Properties predicted by machine learning for materials that may not exist.

[an ML model of the study of a defect (r²SCAN, against HSE06's band edges)] bismuth metasilicate (Bi2SiO5) (Cmc21, #36), point defect Sn_{Bi} (remark: further charges may be stable): defect's formation energy in mid-gap, under the growth that favours it = 1.74 eV
[ML-r²SCAN with HSE06 band edges] SrCaTeC2 (I-4, #82), point defect Si_{C}, at the chemical potential limit most favorable to the defect (remark: further charges may be stable): formation energy with Fermi level in mid gap = 1.86 eV
[ML-r²SCAN with HSE06 band edges] Pb4CaO5 (I4/m, #87), point defect F_{O}, at the chemical potential limit most favorable to the defect (remark: further charges may be stable): formation energy with Fermi level in mid gap = -0.05 eV
[an ML model of the study of a defect (r²SCAN, against HSE06's band edges)] In2AlP3 (I-4m2, #119), point defect Ni_{Al} (remark: further charges may be stable): defect's formation energy in mid-gap, under the growth that favours it = 1.50 eV